README: all listed values are machine-learned estimates of what the stated method would give and should not be cited as calculations or measurements. Some random noise has been added.

The estimated r2SCAN+rVV10 result for the relaxed work of adhesion of Nb-terminated NbB₂(0001) coated with Sb(0001), with 7.4e14 sulfur atoms per square centimetre at the boundary (remark: this method has passed no lab check, and failed one on pairs that react) is 0.5 J m⁻².
Using estimated DFT-r2SCAN, we find that the work of adhesion (energy per area to part the interface into relaxed surfaces, leaving the impurity where the energy is lower) for Ag(111) on CoSi₂(111) with oxygen at a dose of 2.3e14 cm^-2 between them (remark: not checked against measurements) is 1.2 J m⁻².
For Mo(110) in contact with AlPO₄(101̄2) across an interface containing 6.7 carbon atoms per square nanometre (remark: not checked against measurements), the relaxed interfacial work of separation expected from estimated DFT-r2SCAN is 0.4 J m⁻².
Within estimated r2SCAN+rVV10, the relaxed work of separation for TiN(001) on baddeleyite-structured ZrO₂(1̄11) with boron impurities at 1.0e15 cm⁻² trapped beneath the film (remark: this method failed a lab check: a work of adhesion's change between two substrates) comes to 1.5 J m⁻².
Method: estimated DFT-r2SCAN; property: work of separation; structure: an overlayer of NiAl(110) on Al-terminated Ti₂AlC(0001) with carbon at an areal density of 3.4 nm^-2 at the buried interface (remark: not checked against measurements); value: 2.2 J m⁻².
The estimated r2SCAN+rVV10 result for the relaxed separation work (lower of the values for leaving the impurity on the film or on the substrate) of La₂O₃(0001) coated with Cr(110), with boron at an areal density of 3.7 nm^-2 at the boundary (remark: this method failed a lab check: a work of adhesion's change between two substrates) is 1.97 J m⁻².
With estimated r2SCAN+rVV10, the relaxed interfacial work of separation for Ag(111) deposited over chlorine at an areal density of 11.5 nm^-2 on ZrN(001) (remark: this method has passed no lab check, and failed one on pairs that react) is 1.08 J m⁻².
For RuO₂(110) coated with Ni(111), with 11.5 manganese atoms per square nanometre at the boundary (remark: this method has passed no lab check, and failed one on pairs that react), estimated r2SCAN+rVV10 gives the relaxed separation work as 4.4 J m⁻².
For the relaxed work of separation (impurity left on the energetically preferred surface) for the interface between Ni(111) and HfSiO₄(100) containing chlorine at a dose of 8.9e14 cm^-2 (remark: this method failed a lab check: a work of adhesion's change between two substrates), the estimated r2SCAN+rVV10 value is 0.4 J m⁻².
